ML estimates (not calculations)

tetragonal CuBSe2(101) on top of rhombohedral CaCN2(01-12) was studied in ML-r2SCAN+rVV10 with HSE06 band edges, where its hole barrier from CuBSe2 into CaCN2 equals 1.53 eV.